Estimated by a model fitted to DFT

cubic GaAs (110) on top of cubic KBr (110) | ML-r2SCAN+rVV10 | work of separation: 0.3 J/m²
hexagonal Hf₂S (0001) on top of rock-salt KH (100) | ML-r2SCAN+rVV10 (remark: this method failed a lab check: work of separation) | work of separation: 0.6 J/m²
cubic C (111) on top of rhombohedral Bi₂Se₃ (0001) | ML-r2SCAN+rVV10 | work of separation: 0.7 J/m²
F-43m CdSe(110) on P42/nmc HfO2(100) | ML-r2SCAN+rVV10 | work of separation: 0.7 J/m²